Estimates, from a fitted model

Columns: ML-estimated optical dielectric constant; ML-estimated Hill shear modulus [GPa]; ML-estimated E_g [electron volts]; ML-estimated heat of formation [eV per atom]
K₃GdBr₆: 2.81 7.2 4.65 -2.10
Pb₁.₈₃Mg₀.₃₉Nb₁.₆₁O₆.₃₉ (Fd-3m): 5.7 45.0 3.46 -2.31
PtI: 8.9 13.1 1.10 -0.12
SrNa₂Cu₆F₁₆: 2.34 26.8 3.70 -2.36
SiBi₃P₃O₁₄: 3.85 42.7 4.34 -2.21
VBi₂O₅: 5.5 35.9 1.97 -1.76
RbInO₂: 3.66 48.6 3.63 -1.82
CaLaCl₅: 3.36 15.6 6.57 -2.75